Compound; Space group; System; Functional; Remark; Result
amorphous Ti32Zr30Ta23Cu15 oxide; -; -; ML-r²SCAN; a learned potential made the glass; static k value 23.2
TiAl2/CdS (000-1) contact; -; -; ML-r²SCAN with HSE06 band edges; this method failed a lab check; Ec − EF at the interface 0.33 eV
Ba2HfO4; I4/mmm; F on O's site; ML-HSE; further charges may be stable; acceptor ionization energy (0/-) 5.04 eV
a-SiO2/(B,Lu)Ox/a-HfO2 (B:Lu = 50:50 in the interlayer); -; -; ML-r²SCAN; "a learned potential made the glass; this method failed a lab check; the HfO2 is largely crystalline"; threshold voltage shift -0.186 V
P21/c XeF4 (10-2)/Pnnm Zr2Se (110) interface, coincidence cell 2; -; -; ML-r²SCAN+rVV10; this method failed a lab check; interface separation energy 5.92 J/m^2
TiCuSn2; P4/nmm; -; ML-GGA-PBEsol; -; resistivity ρ at 300 K 42.7 μΩ cm
PbHf6O13; P-1; -; ML-r²SCAN; -; bulk modulus K 170 GPa
C11H9N5O; P21; -; ML-r²SCAN+U; -; electron effective mass 6.8 m_0
Fe2RuV3O12; C2/m; -; ML-HSE06, on the structure from r²SCAN+U; -; electronic part of the relative permittivity (εel) 6.20
PbNiCo3O8 (203); C2/m; -; ML-r²SCAN; -; γ_surf 1.03 J/m^2
InAs3O6; P-1; substitutional Cr impurity at the In site (Cr_In); an ML model of the study of a defect (r²SCAN, against HSE06's band edges); further charges may be stable; mid-gap defect formation energy in the most favourable chemical-potential limit 0.95 eV
Pt (111)–WSi2N4 monolayer interface; -; -; ML-r²SCAN+rVV10 with HSE06 band edges; this method failed a lab check; Ec − EF at the interface 1.98 eV
NaMnPtO6; C2; -; ML-r²SCAN; -; electron effective mass 5.9 m_0
P63mc MgTe (11-20)/I4/mmm PbF4 (001) heterojunction; -; -; ML-r²SCAN+rVV10 with HSE06 band edges; -; VBO (MgTe relative to PbF4) 3.27 eV
melt-quenched amorphous Y20.4Zn7.5Te7.1Si4.3O60.8; -; -; ML-r²SCAN+rVV10; a learned potential made the glass; Young's modulus 89 GPa
In0.1875Al0.6875Ga0.125As–In0.125Al0.125Ga0.75P heterointerface (substrate: InP(001)); -; -; ML-HSE06+SOC; this method failed a lab check; CBO (In0.125Al0.125Ga0.75P relative to In0.1875Al0.6875Ga0.125As) -0.29 eV
P63/mmc Dy (10-10) on a P63mc InN (10-10) substrate; -; -; ML-r²SCAN+rVV10 with HSE06 band edges; "this method failed a lab check; 4f levels left out"; Ec − EF at the interface -0.85 eV
NaTaS5; P21/c; calculated at 300 K; ML-r²SCAN; -; kL (no isotope scattering) 1.06 W/m-K
KLuCdTe3; Cmcm; (010) surface; ML-r²SCAN+rVV10; -; γ_surf 0.30 J/m^2
Rb2Ba2Y4In5; P63/mmc; -; ML-r²SCAN; -; resistivity ρ at 300 K 174 μΩ cm
GeSeS; P21/c; substitutional Sb impurity at the Ge site (Sb_Ge); ML-r²SCAN+rVV10 with HSE06 band edges; further charges may be stable; (+/0) level relative to the valence band maximum 1.20 eV
zinc selenate; Pnma; calculated at 300 K; ML-r²SCAN; -; kL (no isotope scattering) 1.75 W/m-K
LaCoBi; C2; -; ML-revTPSS; -; estimated energy band gap 0.00 eV
NaLiAlGaTe4; P1; calculated at 300 K; ML-r²SCAN+U; -; kL (no isotope scattering) 1.26 W/m-K
Zr/Ge (001) contact; -; -; ML-r²SCAN with HSE06 band edges; this method failed a lab check; Ec − EF at the interface 0.38 eV
Ir(001) on LaPO4(010) (monazite structure); -; -; ML-r²SCAN+rVV10; this method failed a lab check; work of interfacial separation per unit area 0.83 J/m^2
P-43n Ag3PO4 (100)/R-3m NaTmS2 (10-14) heterojunction; -; -; ML-r²SCAN+rVV10 with HSE06 band edges; 4f levels left out; VBO (Ag3PO4 relative to NaTmS2) -0.53 eV
melt-quenched amorphous GaSiTe (atomic ratio Ga:Si:Te = 7:9:84); -; -; ML-r²SCAN+D3; a learned potential made the glass; formation energy E_f 0.02 eV per atom
strontium thorate; R-3c; vacancy on the O sublattice (V_O); ML-DD-RSH-CAM; further charges may be stable; (+/0) level relative to the valence band maximum 5.22 eV
BaSr2(NbO4)2; I-4; -; ML-r²SCAN, without spin-orbit coupling, over all directions; -; electron effective mass 1.49 m_0
PtPd2 (110); Fm-3m; -; ML-r²SCAN; -; DFT-r2SCAN CO adsorption energy -2.15 eV
amorphous Zn2Sb98; -; -; ML-r²SCAN+rVV10; a learned potential made the glass; density 6.08 g/cc